Estimates, from a fitted model

compound | ML-estimated fundamental band gap [eV]
Be$_{4}$Br$_{6}$O$_{19}$ | 5.41
Pr$_{2}$Ge$_{2}$O$_{7}$ | 4.73
Ga$_{0.1}$In$_{1.9}$ZnS$_{4}$ (Pnma, #62) | 2.75
K2Mo3S3O16 | 2.97
Cs$_{3}$ErBr$_{6}$ | 5.43
Bi$_{1.8}$Sb$_{0.2}$Se$_{3}$ | 0.57
B$_{0.8}$In$_{0.2}$P (P6$_{3}$mc, #186) | 1.81
K$_{4}$Cd$_{6}$Ag$_{2}$Sn$_{4}$S$_{17}$ | 2.29
Ni0.94Fe0.06Cl2 | 3.31
Cs$_{3}$B$_{6}$ClO$_{10}$ (R3m, #160) | 6.75
Al2.4N1.6C3 | 2.84
Na$_{2}$Re$_{4}$Se$_{9}$ | 0.60
Nb2Tl3NaSe12 | 1.25
Li$_{14}$Sb$_{2}$(N$_{2}$O)$_{3}$ | 3.21
RbErTe$_{2}$ | 2.41
MnPSe$_{2.4}$S$_{0.6}$ | 2.46
BaSe0.75S0.25 | 3.38
Ag$_{2}$Pd$_{0.95}$Ni$_{0.05}$O$_{2}$ | 0.25
Bi1.78Sb0.22Te3 | 0.17
NdPt3S4 | 0.93
Mg$_{0.9519}$Zn$_{0.0501}$Te$_{0.97}$Sb$_{0.028}$ | 3.07
Ag$_{0.01}$Hg$_{0.99}$TeI | 1.78
CdHg2S0.8Se0.2O6 | 3.31
Na$_{2}$HfTeO$_{6}$ | 3.63